Rough figures, taken from calculations and perturbed at random

Compound; Symmetry; Case; Theory; Result
diamond cubic Si; -; nearest-neighbor pair of substitutional S on the Si sublattice and a Ge atom occupying a Si site; approximate HSE06; binding energy (positive if they attract) (between neutral defects) 0.22 eV
SiGe; F-43m; B in interstitial configuration in the +1 charge state, ordered zinc-blende; approximate HSE06; migration enthalpy (in all three dimensions) 0.69 eV